Compound, Symmetry, Theory, Total (electronic + ionic) dielectric constant
CoRb2Sb, Pm, ML-r²SCAN and r²SCAN+rVV10, 10.8